## AgCd2GaS4 in No. 121, (101) facet, from the bulk band edges
ML-r²SCAN results
valence band maximum below the vacuum level: 6.03 eV

## CsFe(O2)2 in No. 88, (001) facet, from the bulk band edges
ML-r2SCAN+U results
valence band maximum below the vacuum level: 5.78 eV

## SrMg2N2 in No. 164, (0001) facet, from the bulk band edges
ML-HSE06 results
valence band maximum below the vacuum level: 3.60 eV

## Ba3Si4C2 in No. 72, (010) facet, from the bulk band edges
ML-HSE06 results
valence band maximum below the vacuum level: 3.28 eV

## K6SnGe6Se9S6 in No. 36, (110) facet, from the bulk band edges
ML-r²SCAN results
valence band maximum below the vacuum level: 5.07 eV

## Zn2Sc2O5 in No. 160, (02-21) facet, from the bulk band edges
ML-r²SCAN results
valence band maximum below the vacuum level: 5.41 eV

## LuInF6 in No. 11, (100) facet, from the bulk band edges
ML-r2SCAN+U results
valence band maximum below the vacuum level: 10.42 eV

## Cu3PSe2S2 in Pc, (010) surface, from the bulk band edges
ML-r2SCAN+rVV10 results
valence band maximum below the vacuum level: 5.19 eV

## SrNdGaO4 in No. 107, (105) facet, from the bulk band edges
ML-r²SCAN results
remark: 4f levels left out
valence band maximum below the vacuum level: 5.48 eV

## BaSr2AlO4F in I4/mcm, (100) surface, from the bulk band edges
ML-HSE06 results
valence band maximum below the vacuum level: 4.39 eV

## Sr3Y2O6 in No. 139, (101) facet, from the bulk band edges
ML-HSE06 results
valence band maximum below the vacuum level: 4.86 eV

## Ba4Sr2Y3Nb3O18 in No. 12, (001) facet, from the bulk band edges
ML-r²SCAN results
valence band maximum below the vacuum level: 4.21 eV

## Sr5Sc4TeSe6O7 in No. 58, (100) facet, from the bulk band edges
ML-HSE06 results
valence band maximum below the vacuum level: 4.75 eV

## barium bismuth tantalate in No. 41, (100) facet, from the bulk band edges
ML-HSE06 results
valence band maximum below the vacuum level: 7.59 eV

## potassium tetrafluoroscandate in No. 12, (310) facet, from the bulk band edges
ML-r²SCAN results
valence band maximum below the vacuum level: 8.99 eV

## MgZn2Te3 in Cmc21, (010) surface, from the bulk band edges
ML-r2SCAN+rVV10 results
valence band maximum below the vacuum level: 5.65 eV

## kotoite-type cobalt orthoborate, (211) facet, from the bulk band edges
ML-HSE06 results
valence band maximum below the vacuum level: 6.72 eV

## GaAlSb2 in R3m, (11-20) surface, from the bulk band edges
ML-HSE06 results
valence band maximum below the vacuum level: 4.98 eV

## CdGa4As4Se in R3m, (11-20) surface, from the bulk band edges
ML-HSE06 results
valence band maximum below the vacuum level: 5.34 eV

## MgLa2MnS5 in I4/mcm, (112) surface, from the bulk band edges
ML-HSE06 results
valence band maximum below the vacuum level: 6.04 eV

## Sr2Bi2O2Se3 in C2/m, (20-1) surface, from the bulk band edges
ML-r2SCAN+rVV10 results
valence band maximum below the vacuum level: 4.95 eV

## MnPtGeO6 in No. 163, (10-10) facet, from the bulk band edges
ML-r2SCAN+U results
valence band maximum below the vacuum level: 6.85 eV

## LaInAs3 in No. 33, (010) facet, from the bulk band edges
ML-r²SCAN results
valence band maximum below the vacuum level: 4.75 eV

## Ca3Hf2ZrN6 in C2/m, (131) surface, from the bulk band edges
ML-HSE06 results
valence band maximum below the vacuum level: 3.84 eV